Task: estimate the ML-DFT-r2SCAN result for Zr$_{4}$Zn$_{2}$InCu$_{2}$Rh [P6$_{3}$/mmc].
Answer: E$_{f}$ -0.39 eV atom⁻¹